Machine-learning estimates, not calculations

{"compound": "2H-WSe2", "system": "Ga-on-W substitution complexed with a P-on-Se substitution", "method": "ML-hybrid DFT (HSE06)", "binding energy (positive if they attract) (Ga_W(0) + P_Se(0) → Ga_W–P_Se(0)) [eV]": 0.74}
{"compound": "HfO2", "space_group": "Pca21", "system": "La on Hf's site next to interstitial O", "method": "surrogate hybrid DFT (HSE06)", "binding energy (positive if they attract) (La_Hf(-1) + O_i(-2) → La_Hf–O_i(-3)) [eV]": 0.37}
{"compound": "α-quartz SiO2", "space_group": "P3221", "system": "Fe on Si's site next to interstitial F", "method": "ML-hybrid DFT (HSE06)", "binding energy (positive if they attract) (Fe_Si(0) + F_i(0) → Fe_Si–F_i(0)) [eV]": 1.49}
{"compound": "ZrHfO4", "space_group": "Pc", "system": "B-on-Hf substitution complexed with an O interstitial, chemically ordered alloy", "method": "ML-hybrid DFT (HSE06)", "binding energy (positive if they attract) (B_Hf(0) + O_i(+2) → B_Hf–O_i(+2)) [eV]": 1.63}
{"compound": "α-Al2O3", "space_group": "R-3c", "system": "Be-on-Al substitution complexed with a Ti-on-Al substitution", "method": "ML-predicted hybrid DFT (HSE06)", "binding energy (positive if they attract) (Be_Al(+1) + Ti_Al(+1) → Be_Al–Ti_Al(+2)) [eV]": -0.06}
{"compound": "cassiterite (SnO2)", "system": "W-on-Sn substitution complexed with Cr at an interstitial site", "method": "ML-estimated hybrid DFT (HSE06)", "binding energy (positive if they attract) (W_Sn(+2) + Cr_i(+3) → W_Sn–Cr_i(+5)) [eV]": -1.88}
{"compound": "ZnGaInO4", "space_group": "P2/m", "system": "As-on-In substitution complexed with a Be-on-Ga substitution, chemically ordered alloy", "method": "ML-hybrid DFT (HSE06)", "binding energy (positive if they attract) (As_In(+2) + Be_Ga(0) → As_In–Be_Ga(+2)) [eV]": 0.19}
{"compound": "wurtzite ZnO", "space_group": "P63mc", "system": "Li on Zn's site next to interstitial Zn", "method": "ML-estimated hybrid DFT (HSE06)", "binding energy (positive if they attract) (Fermi level at mid-gap) [eV]": 2.31}
{"compound": "hexagonal La2O3", "space_group": "P-3m1", "system": "Cu-on-La substitution complexed with a Nb-on-La substitution", "method": "surrogate hybrid DFT (HSE06)", "binding energy (positive if they attract) (between neutral defects) [eV]": 5.12}
{"compound": "zincblende SiGe", "system": "Bi-on-Si substitution complexed with a P-on-Si substitution, chemically ordered alloy", "method": "ML-predicted hybrid DFT (HSE06)", "binding energy (positive if they attract) (Bi_Si(-1) + P_Si(+1) → Bi_Si–P_Si(0)) [eV]": 0.38}
{"compound": "diamond-cubic Ge", "system": "substitutional Mo atom complexed with a lattice vacancy", "method": "ML-predicted hybrid DFT (HSE06)", "binding energy (positive if they attract) (Fermi level at mid-gap) [eV]": 2.24}
{"compound": "HfSiO4", "space_group": "I41/amd", "system": "Ge on Si's site next to Ti on Hf's site", "method": "surrogate hybrid DFT (HSE06)", "binding energy (positive if they attract) (Ge_Si(+1) + Ti_Hf(0) → Ge_Si–Ti_Hf(+1)) [eV]": 0.15}
{"compound": "zinc-blende GaAs", "space_group": "F-43m", "system": "P on As's site next to interstitial Ga", "method": "surrogate hybrid DFT (HSE06)", "binding energy (positive if they attract) (P_As(0) + Ga_i(+1) → P_As–Ga_i(+1)) [eV]": 0.29}
{"compound": "rhombohedral perovskite AlLaO3", "system": "Ag-on-La substitution complexed with an O interstitial", "method": "surrogate hybrid DFT (HSE06)", "binding energy (positive if they attract) (Fermi level at the conduction band's bottom) [eV]": -0.02}
{"compound": "wurtzite GaN", "system": "C at an interstitial site complexed with H at an interstitial site", "method": "ML-hybrid DFT (HSE06)", "binding energy (positive if they attract) (C_i(0) + H_i(-1) → C_i–H_i(-1)) [eV]": 1.94}
{"compound": "tetragonal SnO", "system": "Al-on-Sn substitution complexed with an Y-on-Sn substitution", "method": "ML-predicted hybrid DFT (HSE06)", "binding energy (positive if they attract) (between neutral defects) [eV]": 0.64}
{"compound": "rutile GeO2", "space_group": "P42/mnm", "system": "F on O's site next to Li on Ge's site", "method": "ML-predicted hybrid DFT (HSE06)", "binding energy (positive if they attract) (F_O(+1) + Li_Ge(-3) → F_O–Li_Ge(-2)) [eV]": 2.01}
{"compound": "B1 MgO", "system": "Al-on-Mg substitution complexed with a La-on-Mg substitution", "method": "ML-hybrid DFT (HSE06)", "binding energy (positive if they attract) (Al_Mg(+1) + La_Mg(+1) + 2 e⁻ → Al_Mg–La_Mg(0)) [eV]": 0.16}
{"compound": "diamond cubic Si", "space_group": "Fd-3m", "system": "substitutional Ag atom complexed with a substitutional S atom", "method": "ML-predicted hybrid DFT (HSE06)", "binding energy (positive if they attract) (Fermi level at the conduction band's bottom) [eV]": 2.25}
{"compound": "4H-SiC", "space_group": "P63mc", "system": "interstitial Be next to interstitial K", "method": "ML-estimated hybrid DFT (HSE06)", "binding energy (positive if they attract) (Be_i(0) + K_i(+1) → Be_i–K_i(+1)) [eV]": 0.47}
{"compound": "β-Ga2O3", "space_group": "C2/m", "system": "Hf on Ga's site next to interstitial Be", "method": "surrogate hybrid DFT (HSE06)", "binding energy (positive if they attract) (between neutral defects) [eV]": 0.16}
{"compound": "C", "space_group": "Fd-3m", "system": "substitutional F atom complexed with a substitutional Te atom", "method": "ML-predicted hybrid DFT (HSE06)", "binding energy (positive if they attract) (between neutral defects) [eV]": 6.71}
{"compound": "h-BN", "space_group": "P63/mmc", "system": "F on N's site next to Mg on B's site", "method": "surrogate hybrid DFT (HSE06)", "binding energy (positive if they attract) (between neutral defects) [eV]": 5.03}
{"compound": "Cu2O", "space_group": "Pn-3m", "system": "F on O's site next to Nb on Cu's site", "method": "ML-estimated hybrid DFT (HSE06)", "binding energy (positive if they attract) (F_O(-1) + Nb_Cu(+1) → F_O–Nb_Cu(0)) [eV]": 0.97}